# Output of a DFT surrogate for known or invented materials (not first-principles results)

With ML-r2SCAN+rVV10 with HSE06 band edges, we obtain for tetragonal AuI(001) contacted by cubic MoN(100) (remark: this method failed a lab check) an E_c − E_F at the interface of 0.95 eV.
With an ML model of a learned potential, we obtain for glassy Si0.44Sc0.33La0.23O1.27N0.3 a mass density (ρ) of 4.06 g/cc.
With ML-HSE06 with spin-orbit coupling where it matters, averaged at 300 K, over all directions, we obtain for Ba2Mg3As2O2 (I4/mmm) an average hole effective mass (HSE06) of 0.55 mₑ.
Calculations on glassy Te69S16Ti15 with ML-r2SCAN with HSE06's shift (remark: a learned potential made the glass; this method failed a lab check) yield an estimated Tauc band gap of 0.71 eV.
With ML-r2SCAN+rVV10, we obtain for the CaWO4(001)–V(110) interface (remark: this method failed a lab check) an ideal work of separation of 2.30 J m-2.
With an ML model of the study of adsorption in HSE06+D4 (starting from r2SCAN+rVV10's structures), we obtain for a CoSi(1 1 0) slab (P2_13) a S adsorption energy (HSE06+D4) of -1.52 eV.
Calculations on the amorphous Ta0.9Ge0.1O2.45/Ge heterojunction with ML-r2SCAN with hybrid band edges, after melting in r2SCAN (remark: this method failed a lab check) yield an E_c(Ta0.9Ge0.1O2.45) - E_c(Ge) of 1.61 eV.
With ML-PBEsol, we obtain for CsDy2Cu3S5 (Cmcm) an elastic shear modulus of 35.4 GPa.
Calculations on the cubic Xe(111)/tetragonal CuBSe2(101) interface with ML-r2SCAN+rVV10 with HSE06 band edges yield an E_v(Xe) - E_v(CuBSe2) of -3.28 eV.
With ML-r2SCAN, we obtain for TlYO3 (Pnma) a high-frequency dielectric constant ε_∞ (r2SCAN) of 5.24.
Calculations on Mn2Al6Ni3Ge3 (R3) with ML-PBEsol yield an elastic shear modulus of 77 GPa.
With ML-r2SCAN, we obtain for RbSc3Zr4B12O2 (P-6m2) (remark: without LO-TO splitting) a highest phonon wavenumber at q = 0 (without LO–TO splitting) of 847 1/cm.
Calculations on Hf7W(P2O7)8 (P1) with ML-HSE06 yield an estimated VBM–CBM gap of 2.07 eV.
Calculations on an Au(110) contact to WSi2N4 monolayer with ML-r2SCAN+rVV10 yield a rigid work of separation of 0.51 J m-2.
Calculations on a missing tin atom in Pb7SnTe8 (P-3m1) with ML-r2SCAN+rVV10 with HSE06 band edges (remark: further charges may be stable) yield a (+/0) donor level above the valence band of 0.01 eV.
Calculations on LuPaIn4O10 (Pmmn) with ML-r2SCAN yield an estimated VBM–CBM gap of 2.38 eV.
With ML-HSE06, we obtain for Ni3Hg2Te2Mo4O20 (P2_1/m) an estimated VBM–CBM gap of 3.29 eV.
With ML-r2SCAN, we obtain for Cu7Sn12Pd7Se34 (Fmm2) an estimated VBM–CBM gap of 0.00 eV.
Calculations on Si on P's site in MgP2 (P43212) with ML-HSE06 (remark: further charges may be stable) yield a (0/-) acceptor level above the valence band of 1.15 eV.
With ML-r2SCAN, we obtain for CuGe7Bi3Pd21 (P-6m2) an unscreened plasma frequency of 3.42 eV.
With ML-r2SCAN, we obtain for Ga8CuSbSeO11 (Aem2) a B_0 of 73 GPa.
Calculations on the (021) surface of CaZn7Te8O32 (C2) with ML-r2SCAN yield a surface formation energy of 0.90 J m-2.
With ML-r2SCAN, we obtain for Mg4TaRh5 (P4/mmm) an elastic shear modulus of 69 GPa.
With ML-r2SCAN with HSE06 band edges, we obtain for a film of Ta2AlC on Ge(111) (remark: this method failed a lab check) an E_c − E_F at the interface of 0.48 eV.
With ML-r2SCAN+rVV10, we obtain for BaCdHg2Te4 (C2/m) an isotope-pure κ_ph at T = 300 K, averaged over directions (BTE, r2SCAN) of 0.42 W/(m K).
With ML-r2SCAN, we obtain for Sc3AlGa6Ni6As (P1) an unscreened plasma frequency of 3.48 eV.
With ML-r2SCAN+U+rVV10, we obtain for the (1-10) surface of Li2Gd3CoRh6O14 (P-1) a surface formation energy of 1.65 J m-2.
With ML-r2SCAN with HSE06 band edges, we obtain for a film of RhAs on GaN(10-10) (remark: this method failed a lab check) an E_c − E_F at the interface of 1.19 eV.
Calculations on a film of Sb on ZnS(110) with ML-r2SCAN yield an interface energy E_int of 0.73 J m-2.
Calculations on Ag2In8Pt (C2/m) with ML-r2SCAN yield an unscreened plasma frequency of 5.77 eV.
Calculations on a TiSe2(11-26) slab (R-3m) with ML-r2SCAN+rVV10 yield a surface formation energy of 0.41 J m-2.
With ML-r2SCAN+rVV10 with HSE06 band edges, we obtain for B1 MgO(100) contacted by fcc Cu(111), coincidence cell 2 (remark: this method failed a lab check) an E_c − E_F at the interface of 3.65 eV.